Estimated by a model fitted to DFT

Task: estimate the estimated r2SCAN result for Sc hopping via vacancies in ZnSe (F-43m) (zinc-blende, on Zn's site, paired with a vacancy of Zn, charge -1).
Answer: long-range migration barrier 1.47 eV

Q: What does ML-r2SCAN give for Li on the N site paired with a N vacancy in ZrN (rock-salt)?
A: The diffusion barrier is 3.3 eV.

Task: estimate the ML-predicted r2SCAN result for Mo(i)^+2 in ZnTe (zinc-blende).
Answer: rate-limiting migration barrier 1.1 eV

Task: estimate the ML-predicted r2SCAN result for W_C bound to a nearest-neighbour C vacancy in charge state -1 in 4H-SiC.
Answer: diffusion barrier 4.09 eV